Estimated by a model fitted to DFT

We ran estimated r2SCAN+rVV10 on Pnma Pt2Ge3(100) on P4/mmm NbRu(111) and found that its work of separation W_sep is 3.98 J/m2.